Calculated results with some random noise added

compound; symmetry; case; theory; remark; result
monoclinic Ga2O3; -; N occupying one O site next to F substituting for O; approximate HSE06; -; binding energy when E_F lies at the conduction band's bottom 0.76 eV
4H-SiC; -; complex of As on the Si site and a H interstitial; approximate HSE06; -; position of the +2/0 level above the VBM 1.24 eV
wurtzite ZnO; -; N_O-Na_Zn complex; approximate HSE06; "N_O–Na_Zn(+4) may not be converged; the host may rearrange around N_O(+3); a level of Na_Zn may be missing"; binding energy (positive if they attract) (N_O(+3) + Na_Zn(-1) + 2 h⁺ → N_O–Na_Zn(+4)) 3.11 eV
MgO; Fm-3m; N replacing an O atom paired with Ti at a Mg site; approximate HSE06; -; binding energy for E_F pinned at the conduction band's bottom 0.18 eV
HfZrO4; Pc; Y_Zr-V_O pair, an ordered alloy; approximate HSE06; -; binding energy with pair and constituents neutral 3.57 eV
In2O3; -; mobile interstitial Au carrying total charge +1, bixbyite; approximate r2SCAN; -; migration barrier (in all three dimensions) 1.18 eV
polar orthorhombic HfO2; -; C on O's site next to Mg on Hf's site; approximate HSE06; the host may rearrange around Mg_Hf(0); neutral complex dissociation energy 5.56 eV
alpha-Al2O3; R-3c; Si substituting for Al next to a H_i interstitial; approximate HSE06; Si_Al–H_i(-2) has rearranged away from the named sites; position of the -1/-2 level above the VBM 6.69 eV
rutile SnO2; -; Al_Sn-Sb_Sn pair; approximate HSE06; -; stabilization energy of the pair in Al_Sn(0) + Sb_Sn(+1) → Al_Sn–Sb_Sn(+1) 0.35 eV
alpha-quartz SiO2; P3221; complex of As on the Si site and a H interstitial; approximate HSE06; As_Si–H_i(+2) is lower with its parts further apart; complex binding energy, As_Si(+1) + H_i(+1) → As_Si–H_i(+2) -1.12 eV
BN; F-43m; beryllium on the boron site next to a missing nitrogen atom; approximate HSE06; "Be_B–v_N(-2) has rearranged away from the named sites; v_N can rearrange into a lower defect"; binding energy (positive if they attract) (Be_B(-1) + v_N(-1) → Be_B–v_N(-2)) 0.11 eV
GaAs; F-43m; migration of interstitial silver, zinc-blende, charge +1; approximate r2SCAN; -; migration barrier (in all three dimensions) 0.18 eV
In0.5Ga0.5As, with In and Ga in alternate (001) planes (the real alloy is mostly random); -; zinc replacing a gallium atom paired with zinc replacing a gallium atom; approximate HSE06; -; pair binding energy for a Fermi level at the conduction band's bottom -0.68 eV
cubic ZnTe; -; nitrogen on the tellurium site paired with phosphorus substituting for tellurium; approximate HSE06; the host may rearrange around N_Te–P_Te(+2); binding energy associated with N_Te(-1) + P_Te(-1) + 4 h⁺ → N_Te–P_Te(+2) 0.97 eV
zinc-blende CdTe; -; complex of an In atom occupying a Cd site and a P atom occupying a Te site; approximate HSE06; -; neutral complex dissociation energy 2.44 eV
silicon; -; Ni_i defect immediately neighbouring the Sn_Si substitutional defect; approximate HSE06; -; binding energy associated with Sn_Si(0) + Ni_i(0) + h⁺ → Sn_Si–Ni_i(+1) -0.24 eV